Surrogate-model predictions

crystal & space group & system & functional & remark & result \\
\hline
polar orthorhombic HfO2 & Pca21 & S_{O}-Ta_{Hf} complex & ML-predicted hybrid DFT (HSE06) & shallow levels aren't counted & (5+/3+) level relative to the valence band maximum 1.28 eV \\
ordered Hf0.5Zr0.5O2 & Pc & Ga_{Hf}-La_{Zr} complex, an ordered alloy & ML-estimated hybrid DFT (HSE06) & shallow levels aren't counted & (2-/4-) level relative to the valence band maximum 5.45 eV \\